Machine-learning estimates, not calculations

[ML-predicted r²SCAN] HfSiO4 (I41/amd), Ar migration by the interstitial mechanism, zircon-type, charge 0: migration barrier = 0.19 eV
[ML-HSE] wurtzite gallium mononitride (P63mc, no. 186), La_Ga–C_i pair: Eb (positive if bound) for p-type limit, EF = Ev = 0.34 eV
[ML-estimated r²SCAN] Ta (Im-3m), P migration by the vacancy mechanism, bcc, on Ta's site, paired with a vacancy of Ta: migration barrier = 1.16 eV
[estimated r²SCAN] fluorite-type calcium difluoride, gallium interstitial migration, q = +3: migration barrier = 1.84 eV
[ML-estimated HSE] anatase TiO2 (I41/amd), Al on Ti's site next to interstitial Mn (remark: shallow levels aren't counted): ε(2+/+) − Ev = 2.1 eV
[ML-estimated HSE] α-quartz silicon(IV) oxide, Sn_Si–Vac_O pair (remark: shallow levels aren't counted): ε(2+/0) − Ev = 2.13 eV
[surrogate HSE] monoclinic hafnium(IV) oxide, Co_i–Cu_i pair (remark: shallow levels aren't counted): ε(0/-) − Ev = 4.79 eV
[ML-predicted HSE] h-boron nitride, N_B–Ni_i pair: Eb (positive if bound) for N_B^0 + Ni_i^+ → (N_B-Ni_i)^+ = 1.53 eV